Estimated by a model fitted to DFT

Task: estimate the estimated HSE06 result for C substituting for O adjacent to W occupying one Hf site in hafnon (HfSiO4) (remark: shallow levels aren't counted).
Answer: -3/-4 ionization level above the VBM 6.9 eV

Q: What does estimated HSE06 give for the Si_O-Y_Ti complex in rutile TiO2 (remark: shallow levels aren't counted)?
A: The transition level above valence band (+3/+1) is 2.59 eV.

Q: What does ML-estimated HSE06 give for the Ga_Si-Zr_Si complex in β-Si3N4 (remark: shallow levels aren't counted)?
A: The E(-1/-2) − E_VBM is 5.05 eV.

Q: What does estimated HSE06 give for Ca on Ga's site next to interstitial N in zinc-blende GaSb (remark: shallow levels aren't counted)?
A: The E(0/-2) − E_VBM is 0.5 eV.

Q: What does surrogate HSE06 give for the first-neighbour pair formed by one Ge atom in place of a host Si atom and the Mn interstitial in silicon (remark: shallow levels aren't counted)?
A: The +1/0 thermodynamic level (from VBM) is 1 eV.

Task: estimate the ML-predicted HSE06 result for a complex of Lu occupying one B site and the B vacancy at nearest-neighbour separation in cubic BN (remark: shallow levels aren't counted).
Answer: location of ε(-1/-2) above the valence band edge 3.24 eV

Task: estimate the ML-estimated HSE06 result for the As_Al-Fe_Al pair in wurtzite AlN (P63mc) (remark: shallow levels aren't counted).
Answer: E(+1/0) − E_VBM 3.46 eV

Q: What does ML-estimated HSE06 give for the C_O-Fe_Zn pair in wurtzite ZnO (remark: shallow levels aren't counted)?
A: The transition level above valence band (+1/0) is 1.41 eV.

Task: estimate the ML-estimated HSE06 result for N at an O site paired with an O_i interstitial in alpha-quartz SiO2 (remark: shallow levels aren't counted).
Answer: (+1/0) level measured from the valence band maximum 1.83 eV

Q: What does ML-predicted HSE06 give for a vacancy on the oxygen site beside substitutional oxygen on the aluminum sublattice in θ-Al2O3 (remark: shallow levels aren't counted)?
A: The 0/-1 charge-state transition energy above the VBM is 3.59 eV.

Q: What does ML-HSE06 give for interstitial Cl next to interstitial Cu in fluorite CaF2 (remark: shallow levels aren't counted)?
A: The (+1/0) level measured from the valence band maximum is 4.1 eV.

Task: estimate the ML-HSE06 result for a complex of Ta on the Zr site and a Na atom at an interstitial site in Hf0.5Zr0.5O2 in hafnia's polar orthorhombic form, with Hf and Zr in alternate (001) planes (remark: shallow levels aren't counted).
Answer: position of the -2/-3 level above the VBM 5.41 eV

Task: estimate the surrogate HSE06 result for the Ni_i defect with Be at an interstitial site as its nearest neighbour in hexagonal GaN (remark: shallow levels aren't counted).
Answer: energy of the +3/+2 transition above the valence band top 0.7 eV

Q: What does estimated HSE06 give for Ge on Y's site next to Li on Y's site in cubic Y2O3 (Ia-3) (remark: shallow levels aren't counted)?
A: The energy of the 0/-1 transition above the valence band top is 1.29 eV.

Task: estimate the ML-estimated HSE06 result for C on W's site next to C on W's site in 2H-WS2 (remark: shallow levels aren't counted).
Answer: ε(-1/-2) referenced to the valence band edge 0.71 eV

Q: What does estimated HSE06 give for the N_C-W_C pair in 4H-SiC (remark: shallow levels aren't counted)?
A: The transition level above valence band (+1/0) is 2.86 eV.

Q: What does ML-HSE06 give for Zr substituting for Ga immediately neighbouring the Ga-on-As substitution in zinc-blende GaAs (remark: shallow levels aren't counted)?
A: The position of the 0/-1 level above the VBM is 0.42 eV.

Q: What does ML-estimated HSE06 give for a complex of As replacing a La atom and a C atom at an interstitial site in hexagonal La2O3 (remark: shallow levels aren't counted)?
A: The ε(+4/+2) above the valence band maximum is 2.55 eV.

Q: What does ML-HSE06 give for a vacancy left by a missing O atom in the first coordination shell of substitutional Se on the O site in wurtzite BeO (P63mc) (remark: shallow levels aren't counted)?
A: The transition level above valence band (0/-2) is 7.99 eV.

Q: What does surrogate HSE06 give for barium at an indium site paired with tellurium replacing an oxygen atom in bixbyite In2O3 (remark: shallow levels aren't counted)?
A: The location of ε(+5/+3) above the valence band edge is 1.16 eV.

Q: What does surrogate HSE06 give for a single Sr atom replacing Ga immediately neighbouring a single Mn interstitial in β-Ga2O3 (remark: shallow levels aren't counted)?
A: The (0/-1) level measured from the valence band maximum is 3.99 eV.

Task: estimate the ML-estimated HSE06 result for Ti substituting for Mg beside an Al_Mg substitution in rock-salt MgO (remark: shallow levels aren't counted).
Answer: +2/+1 ionization level above the VBM 4.51 eV

Q: What does estimated HSE06 give for the Re-on-Ga substitution paired with substitutional I on the P site at nearest-neighbour distance in zinc-blende GaP (remark: shallow levels aren't counted)?
A: The transition level for 0/-1 relative to the VBM is 2.15 eV.

Q: What does ML-HSE06 give for one Ti atom in place of a host Hf atom and substitutional Ta on the Hf site side by side in m-HfO2 (remark: shallow levels aren't counted)?
A: The +1/0 level, VBM-referenced is 3.48 eV.